Neural-network predictions for real and hypothetical materials:

compound & theory & remark & ideal work of separation [J m⁻²] \\
\hline
BaSnO$_{3}$(100) [Pm$\bar{3}$m] with a RuAl$_{2}$(001) [Fddd] overlayer & ML-r2SCAN+rVV10 & this method failed a lab check & 2.30 \\
B$_{6}$O(01$\bar{1}$2) [R$\bar{3}$m] with a MoP(10$\bar{1}$0) [P$\bar{6}$m2] overlayer & ML-r2SCAN+rVV10 & this method failed a lab check & 2.76 \\
SrCuAs(0001) [P6$_{3}$/mmc] with a CoSn$_{2}$(100) [I4/mcm] overlayer & ML-r2SCAN+rVV10 & this method failed a lab check & 1.12 \\
AgAlTe$_{2}$(110) [I$\bar{4}$2d] with a W(110) [Im$\bar{3}$m] overlayer & ML-r2SCAN+rVV10 & this method failed a lab check & 2.12 \\